Cu5Sc in No. 65, (131) face
functional: ML-DFT (r2SCAN)
NH3 adsorption energy (r2SCAN): -1.14 eV